Estimated by a model fitted to DFT

According to ML-HSE06 hybrid DFT, the germanium-vacancy pair (Ge(Zr)–Va(O)) in hafnium zirconate (Pc) (alloy with ordered site occupancy) (remark: shallow levels aren't counted) has a (2+/0) defect level above the top of the valence band of 3.42 eV.

At the estimated HSE06 hybrid DFT level, As on O's site next to interstitial O in α-quartz SiO2 (P3221) (remark: shallow levels aren't counted) shows a (3+/2+) defect level above the top of the valence band of 0.69 eV.

According to estimated HSE06 hybrid DFT, the tin-hydrogen pair (Sn(Hf)–H(i)) in monoclinic hafnium(IV) oxide (remark: shallow levels aren't counted) has a (+/-) defect level above the top of the valence band of 3.9 eV.

At the surrogate HSE06 hybrid DFT level, La on W's site next to La on W's site in 2H-WS2 (P63/mmc) (remark: shallow levels aren't counted) shows a (-/2-) defect level above the top of the valence band of 0.98 eV.

At the ML-predicted HSE06 hybrid DFT level, the iron-potassium pair (Fe(i)–K(i)) in indium gallium zinc oxide (P2/m) (alloy with ordered site occupancy) (remark: shallow levels aren't counted) shows a (2+/+) defect level above the top of the valence band of 2.47 eV.

According to ML-HSE06 hybrid DFT, the beryllium-silicon pair (Be(Al)–Si(Al)) in alpha-aluminum(III) oxide (remark: shallow levels aren't counted) has a (2+/+) defect level above the top of the valence band of 0.5 eV.

According to ML-predicted HSE06 hybrid DFT, Al on Zn's site next to W on Zn's site in zinc-blende ZnSe (F-43m) (remark: shallow levels aren't counted) has a (3+/2+) defect level above the top of the valence band of 0.77 eV.

At the surrogate HSE06 hybrid DFT level, the fluorine-copper pair (F(O)–Cu(i)) in wurtzite zinc monoxide (remark: shallow levels aren't counted) shows a (3+/2+) defect level above the top of the valence band of 0.36 eV.

At the ML-predicted HSE06 hybrid DFT level, the boron-cobalt pair (B(Si)–Co(Si)) in zinc-blende SiGe (alloy with ordered site occupancy) (remark: shallow levels aren't counted) shows a (-/2-) defect level above the top of the valence band of 0.77 eV.

At the surrogate HSE06 hybrid DFT level, the iron-lithium pair (Fe(Ti)–Li(Ti)) in rutile (titanium(IV) oxide) (remark: shallow levels aren't counted) shows a (+/0) defect level above the top of the valence band of 0.36 eV.

At the ML-predicted HSE06 hybrid DFT level, Al on Mg's site next to Be on Mg's site in MgO (Fm-3m) (remark: shallow levels aren't counted) shows a (2+/+) defect level above the top of the valence band of 0.08 eV.

According to ML-estimated HSE06 hybrid DFT, the silicon-yttrium pair (Si(N)–Y(B)) in cubic boron nitride (remark: shallow levels aren't counted) has a (3+/2+) defect level above the top of the valence band of 0.82 eV.

At the ML-HSE06 hybrid DFT level, the carbon-fluorine pair (C(As)–F(As)) in cubic boron monoarsenide (remark: shallow levels aren't counted) shows a (-/2-) defect level above the top of the valence band of 1.74 eV.

At the ML-predicted HSE06 hybrid DFT level, the sodium-silicon pair (Na(Hf)–Si(Hf)) in hafnon (hafnium(IV) silicate) (remark: shallow levels aren't counted) shows a (+/0) defect level above the top of the valence band of 0.61 eV.

According to ML-estimated HSE06 hybrid DFT, the yttrium-oxygen pair (Y(Zr)–O(i)) in monoclinic zirconium(IV) oxide (remark: shallow levels aren't counted) has a (2+/+) defect level above the top of the valence band of 0.43 eV.

At the ML-estimated HSE06 hybrid DFT level, N on Al's site next to S on N's site in wurtzite AlN (P63mc) (remark: shallow levels aren't counted) shows a (3+/2+) defect level above the top of the valence band of 0.47 eV.

At the surrogate HSE06 hybrid DFT level, the carbon-chlorine pair (C(Si)–Cl(C)) in zinc-blende carborundum (remark: shallow levels aren't counted) shows a (2+/+) defect level above the top of the valence band of 1.52 eV.

At the estimated HSE06 hybrid DFT level, the magnesium-iron pair (Mg(Zn)–Fe(i)) in zinc-blende ZnS (remark: shallow levels aren't counted) shows a (+/0) defect level above the top of the valence band of 2.17 eV.

According to ML-predicted HSE06 hybrid DFT, Mo on Ga's site next to Na on Ga's site in β-Ga2O3 (C2/m) (remark: shallow levels aren't counted) has a (-/2-) defect level above the top of the valence band of 4.03 eV.

According to estimated HSE06 hybrid DFT, the iron-zirconium pair (Fe(Ga)–Zr(Ga)) in wurtzite gallium mononitride (P6_3mc) (remark: shallow levels aren't counted) has a (+/0) defect level above the top of the valence band of 2.13 eV.

According to surrogate HSE06 hybrid DFT, the gallium-hydrogen pair (Ga(O)–H(i)) in cubic yttrium sesquioxide (Ia-3) (remark: shallow levels aren't counted) has a (2+/0) defect level above the top of the valence band of 2.95 eV.

At the estimated HSE06 hybrid DFT level, the hafnium-cobalt pair (Hf(In)–Co(i)) in cubic diindium trioxide (remark: shallow levels aren't counted) shows a (3+/2+) defect level above the top of the valence band of 1.55 eV.

According to ML-HSE06 hybrid DFT, Mg on Sn's site next to interstitial Mn in rutile SnO2 (P42/mnm) (remark: shallow levels aren't counted) has a (2+/+) defect level above the top of the valence band of 1.21 eV.

According to ML-estimated HSE06 hybrid DFT, Se on P's site next to interstitial Be in zinc-blende InP (F-43m) (remark: shallow levels aren't counted) has a (3+/+) defect level above the top of the valence band of 0.82 eV.

According to ML-predicted HSE06 hybrid DFT, zinc at a substitutional site next to a vanadium interstitial defect in elemental silicon-I (remark: shallow levels aren't counted) has a (+/0) defect level above the top of the valence band of 0.44 eV.

According to estimated HSE06 hybrid DFT, a silicon–zirconium divacancy (Va(Si)–Va(Zr)) in zirconium(IV) silicate (I4_1/amd) (remark: shallow levels aren't counted) has a (+/0) defect level above the top of the valence band of 0.93 eV.

According to estimated HSE06 hybrid DFT, F on As's site next to a vacancy of Ga in zinc-blende GaAs (F-43m) (remark: shallow levels aren't counted) has a (+/0) defect level above the top of the valence band of 0.11 eV.

According to ML-predicted HSE06 hybrid DFT, the chromium-tellurium pair (Cr(C)–Te(C)) in cubic diamond (carbon) (remark: shallow levels aren't counted) has a (+/0) defect level above the top of the valence band of 3.53 eV.

At the ML-predicted HSE06 hybrid DFT level, B on Si's site next to Nb on Si's site in β-Si3N4 (P63/m) (remark: shallow levels aren't counted) shows a (0/-) defect level above the top of the valence band of 3.71 eV.

According to surrogate HSE06 hybrid DFT, the sodium-tantalum pair (Na(Ti)–Ta(Ti)) in tetragonal strontium titanium trioxide (remark: shallow levels aren't counted) has a (0/2-) defect level above the top of the valence band of 1.05 eV.